# Surrogate-model predictions for materials that may not exist (not simulated directly)

We ran ML-r²SCAN on GaZn₂Cu₂ [P2/m, #10] and found that its ΔH_f is -0.1 eV per atom. When glassy Ti₀.₅₂Mg₀.₃₇P₀.₁₁O₁.₆₈₅ is calculated with ML-r2SCAN+rVV10 (remark: a learned potential made the glass), the Young's modulus is 111 GPa.